Surrogate-model predictions

Ti₂Se(010)/YCu₅(101̄0) | ML-estimated r²SCAN+rVV10 | W_sep 2.39 J/m^2
Mg(101̄1)/Ti₂C(100) | ML-estimated r²SCAN+rVV10 | W_sep 2.37 J/m^2
Ru(0001)/SrV₂O₆(100) | ML-estimated r²SCAN+rVV10 (remark: this method failed a lab check: work of separation) | W_sep 0.78 J/m^2
TiIr₃(111)/Ni₃C(112̄3) | ML-estimated r²SCAN+rVV10 | W_sep 4.8 J/m^2
LiF(100)/Mg₂GeO₄(110) | ML-estimated r²SCAN+rVV10 | W_sep 0.58 J/m^2
Sc₅Ge₃(0001)/KYS₂(0001) | ML-estimated r²SCAN+rVV10 (remark: this method failed a lab check: work of separation) | W_sep 0.9 J/m^2
P63/mmc Hf(10-10) on R-3m CsICl2(12-32) | ML-estimated r²SCAN+rVV10 (remark: this method failed a lab check: work of separation) | W_sep 2.53 J/m^2
Ir₂P(100)/NaLuS₂(101̄4) | ML-estimated r²SCAN+rVV10 (remark: this method failed a lab check: work of separation) | W_sep 1.87 J/m^2
Ru(0001) bonded to rutile-type SiO₂(110) | ML-estimated r²SCAN+rVV10 (remark: this method failed a lab check: a work of adhesion's change between two substrates) | W_sep 1.18 J/m^2
P6/mmm NbB2(10-11) on P63/mmc C(0001) | ML-estimated r²SCAN+rVV10 | W_sep 0.4 J/m^2
Ru₅Si₃(100)/SrBi₂Ta₂O₉(100) | ML-estimated r²SCAN+rVV10 (remark: this method failed a lab check: work of separation) | W_sep 2.11 J/m^2
Ru(101̄1)/NbAs₂(201̄) | ML-estimated r²SCAN+rVV10 | W_sep 3.94 J/m^2